Within ML-RPBE, a (100) slab of Ga2Ni3 [#63] is found to have a DFT-RPBE adsorption energy E_ads of C of 2.52 eV.

Within ML-RPBE, a (01-117) slab of Ga2Sm2Se [#166] is found to have a DFT-RPBE adsorption energy E_ads of Cl of -2.07 eV.

Within an ML model of the study of adsorption in HSE06+D4 (starting from r2SCAN's structures), a (0001) slab of Hf3Zr2Ge [#166] is found to have an adsorption energy ΔE_H calculated with HSE06+D4 of -1.35 eV.

Within an ML model of the study of adsorption in HSE06+D4 (starting from r2SCAN's structures), the (211) surface of Cr2Ni2GePd6 [I-43m] is found to have an adsorption energy ΔE_S calculated with HSE06+D4 of -2.35 eV.

A (112) slab of ZnTi8Sb2 [#12] was studied in ML-RPBE, where its DFT-RPBE adsorption energy E_ads of C equals 0.32 eV.

Within ML-r²SCAN, the (110) surface of CoNiGa2 [Fm-3m] is found to have a CO adsorption energy using the regularized-restored SCAN (r²SCAN) functional of -1.58 eV.

Within an ML model of the study of adsorption in HSE06+D4 (starting from r2SCAN's structures), a (111) slab of ZrZnSe [#129] is found to have an adsorption energy ΔE_N calculated with HSE06+D4 of -1.44 eV.

Within an ML model of the study of adsorption in HSE06 (starting from r2SCAN's structures), a (010) slab of ZrCu2Tl2Te4 [#21] is found to have a CO adsorption energy (HSE06) of -0.26 eV.

A (100) slab of SnPtRuMn [#107] was studied in ML-RPBE, where its DFT-RPBE adsorption energy E_ads of O equals 0.17 eV.

The (112) surface of Ni5Te2S7 [C2] was studied in an ML model of the study of adsorption in HSE06 (starting from r2SCAN's structures), where its hybrid-DFT (HSE06) adsorption energy for *N equals 1.68 eV.

Within an ML model of the study of adsorption in HSE06+D4 (starting from r2SCAN+rVV10's structures), a (010) slab of In6CuRh5 [#59] is found to have an adsorption energy E_ads of HCOO calculated using HSE06 with the D4 dispersion correction of -1.36 eV.

Within ML-RPBE, a (150) slab of Rh6Cu2Ti3Hf3 [#63] is found to have a DFT-RPBE adsorption energy E_ads of C of 1.75 eV.